Machine-learning estimates, not calculations

Within ML-predicted HSE06, In on Hf's site next to N on O's site in ferroelectric orthorhombic HfO2 is found to have a charge-neutral pair binding energy of 1.61 eV.